Estimates, from a fitted model

ML-estimated band gap [eV]
NiSbCuSe3 is 0.62
TiSn0.02O2 (P-3m1) is 3.16
Na2Si3O7 is 6.79
LaNa3O4 (P2/c) is 3.80
Zr0.36Ti0.64S3 is 1.27
Sr3SbN0.95O0.05 (Pm-3m) is 1.13
Ca2O6SbSc0.8Yb0.2 is 3.60
YbCeTi4Sn2Se13 is 0.56
RbHgAsSe3 (Cmcm) is 1.82
K2Sn(NO3)2 is 3.79
ZnGa4Sb4S is 0.91
Cs2SCl6 is 2.74
InZn0.6Mn0.4O3 is 2.11
Ti0.2Zr0.8S2 is 1.28
Ho2Te0.5W4.5O13 is 1.13
CoHg2O3 is 1.89
In0.9Tl0.1CuGeSe4 is 1.46
Cu0.12Na0.88I is 4.23
Li2Sn(AsSe3)2 is 1.32
Zr0.95V0.05O2 is 3.85
Li4I2O is 5.03
NaCrW2O8 is 2.38
BaSiAg2O4 is 2.67
La3Al0.3Ga0.7CuSe7 is 1.89
Tl2CuSbS3 is 1.34
Yb1.8In0.2Si2O7 (C2/m) is 4.17
HgBr0.25F0.75 is 2.45
ZrCuSe2O7 is 3.07
Li0.96Na0.04B3O5 is 7.59
Ca3O2Cl2 is 6.36
CuAuS4 is 0.94
KBaH3Pd is 2.48